Surrogate-model predictions for possibly hypothetical materials:

When Sn2AlB6 (space group Pbam) is calculated with ML-r²SCAN, the minimum unscreened plasma energy over polarizations is 3.3 eV.